# Approximate values from a learned model for possibly hypothetical materials (not first-principles results)

When the (111) surface of Mg2TiO4 [Fd-3m] (from the bulk band edges) is calculated with ML-r²SCAN, the ionization potential (IP) is 4.96 eV.